{"compound": "Te3S2", "space_group": "Cc", "method": "ML-r2SCAN and r2SCAN+rVV10", "R (below E_g)": 0.295}
{"compound": "Mn2SiHg2MoF14", "space_group": "P21", "method": "ML-r2SCAN+U", "J_s [T]": 0.220}
{"compound": "K2VO4", "space_group": "Imma", "system": "at 300 K", "method": "ML-r2SCAN+U", "tunnelling contribution as a percentage of thermal conductivity": 27.1}
{"compound": "AcCr9Fe2O18", "space_group": "P21", "method": "ML-r²SCAN", "atomic volume [Å³ per atom]": 10.6}
{"compound": "Cd3P4O6F6", "space_group": "Cm", "method": "ML-r2SCAN shifted to the HSE06 gap", "birefringence at 589 nm": 0.067}
{"compound": "ScSn4Zn2Al", "space_group": "R-3m", "method": "ML-r²SCAN", "C13 [GPa]": 44}
{"compound": "AcH2(110) on SiO2(001) [I-42d]", "method": "ML-r2SCAN+rVV10", "interface dipole potential [eV]": -3.86}
{"compound": "hafnium selenite", "space_group": "P-3m1", "method": "ML-r2SCAN+rVV10", "effective mass of electrons along the crystallographic c axis [m0]": 3.2}
{"compound": "Sc2Ag2Ge3S10", "space_group": "C2", "system": "300 K", "method": "ML-r2SCAN+rVV10", "median heat-carrier speed [km/s]": 1.79}
{"compound": "Hf2TaFe6Ru3", "space_group": "I-4", "method": "ML-r²SCAN", "VLT (10 nm film) [%]": 16.5}
{"compound": "Nb5Mn4Ga", "space_group": "P4/mmm", "method": "ML-r²SCAN", "Poisson's ratio (μ)": 0.316}
{"compound": "HfSnO4", "space_group": "P212121", "method": "ML-r²SCAN", "modulus of elasticity [GPa]": 233}
{"compound": "ErAgSb6O11", "space_group": "Pm", "method": "ML-r²SCAN", "bulk modulus divided by modulus of rigidity": 1.84}
{"compound": "Y6NiAl2", "space_group": "P-62m", "method": "ML-r²SCAN", "CIE 1976 lightness": 74.2}
{"compound": "Y2Ru2Mn", "space_group": "Immm", "method": "ML-r²SCAN", "C44 [GPa]": 27.3}
{"compound": "B3Mo2Si3", "space_group": "Amm2", "method": "ML-r²SCAN", "largest atomic magnetic moment [μB]": 0.241}
{"compound": "CaSrSb2N2", "space_group": "Pm", "method": "ML-r2SCAN+rVV10", "hyperbolic bandwidth [eV]": 1.151}
{"compound": "Mg2ZnSb2", "space_group": "P3m1", "system": "at 300 K", "method": "ML-r²SCAN", "phonon thermal conductivity parallel to c [W/m·K]": 0.95}
{"compound": "GdCr3O6", "space_group": "C2", "method": "ML-r²SCAN", "specific heat capacity at constant volume c_V (T = 298 K) [J g⁻¹ K⁻¹]": 0.448}
{"compound": "La3Pd8Rh", "space_group": "R-3m", "method": "ML-r²SCAN", "ρλ along the most favorable axis [×10⁻¹⁶ Ω m²]": 22.0}
{"compound": "CeZrIn5Co7Te", "space_group": "P4/mmm", "method": "ML-r²SCAN", "interband contribution to ε_2 at 3 eV": 15.6}
{"compound": "As2Se2O9", "space_group": "Cc", "method": "ML-r²SCAN", "Poisson's ratio (μ)": 0.258}
{"compound": "Ca2Sb2O2S3", "space_group": "C2/m", "method": "ML-r2SCAN shifted to the HSE06 gap", "birefringence at 589 nm": 1.89}
{"compound": "Pt7Ag", "space_group": "Fm-3m", "method": "ML-r²SCAN", "reflectance at 650 nm [%]": 77.9}